A machine-learned model estimated all of the following values to approximate the stated functional; they are not calculations or measurements. Some random noise has been added.

The entry for one Cr atom in an interstitial position at the interface between Ca5Ge3 and silicon(110) (remark: an idealized interface) records the estimated r2SCAN energy of segregation (dopant at the optimal interface site minus dopant in the semiconductor) as -1.3 eV.
Checked the estimated r2SCAN interfacial segregation energy (energy at the preferred interface site, taking the semiconductor interior as zero) for Sb substituting for Ge in the interfacial region of lanthanum monogermanide/germanium(001) (remark: an idealized interface) and got -1.2 eV.
Here the pairwise binding energy for the first-neighbour pair formed by an extra vanadium atom on the monolayer and Sn occupying one W site in monolayer tungsten diselenide (remark: all defects neutral) is given by estimated HSE06 as 3.0 eV.
The estimated HSE06 interstitial binding energy (relative to the existing neutral cluster and a distant neutral interstitial, positive if bound) for one Sc atom in an interstitial position added to a vacancy decorated with four Ga on adjacent substitutional sites in silicon-I is 2.01 eV.
Q: What is the estimated HSE06 binding energy Eb for neutral pair from neutral constituents (energy released on pairing) for a germanium-for-silicon substitution neighboring a bismuth-for-carbon substitution in 4H-CSi (P6₃mc, No. 186)? A: about 0.4 eV.
The estimated r2SCAN+rVV10 number for the relaxed film-substrate work of separation of the lead(111)-on-hafnium germanate (112) (scheelite type) interface carrying N at a coverage of 0.75 ML (remark: this method failed a lab check: a work of adhesion's change between two substrates) is 0.7 J/m^2.
The estimated r2SCAN number for the relaxed work of separation of ditantalum boride (101) (CuAl2 type) covered first with P at 0.81 monolayer coverage and then with silver(001) (remark: not checked against measurements) is 0.80 J/m^2.
Based on estimated r2SCAN+rVV10, the film-substrate work of separation (including relaxation, with the impurity remaining on the surface where it is more stable) for titanium nitride (001) bonded to silica(0001) (quartz structure) with P at a dose of 1.3e15 cm^-2 in between (remark: this method failed a lab check: a work of adhesion's change between two substrates) is estimated at 0.32 J/m^2.
The work of separation after relaxation obtained with estimated r2SCAN for silver(111) deposited over S at a dose of 8.0e14 cm^-2 on nickel disilicide (111) (fluorite type) (remark: not checked against measurements) is 0.59 J/m^2.
For the relaxed work of adhesion of AgMg(110) bonded to zirconia(111) (baddeleyite structure) with Mg at 0.60 monolayer coverage in between (remark: this method failed a lab check: a work of adhesion's change between two substrates), estimated r2SCAN+rVV10 yields 1.1 J/m^2.
